At the ML-r2SCAN level, Ba$_2$Ag$_4$O$_3$ (barium silver oxide) (space group P4/mmm) (remark: without LO-TO splitting) shows a highest phonon wavenumber at q = 0 (without LO–TO splitting) of 488 cm⁻¹.

According to ML-HSE06, CaMo6Te6 (space group C2/m) has a predicted bandgap energy of 0.00 eV.

At the ML-HSE06+SOC level, the Al$_{0.375}$Ga$_{0.625}$As$_{0.875}$Sb$_{0.125}$–GeSn (3.125% Sn) heterointerface on a (001) Ge substrate (remark: this method failed a lab check) shows a valence band offset ΔE$_v$ (positive if lower in the second layer) of -0.64 eV.

According to ML-r2SCAN, the (331) face of barium fluoride (BaF$_2$) (space group Fm$\bar{3}$m) (from the bulk band edges) has an ionisation energy of 7.43 eV.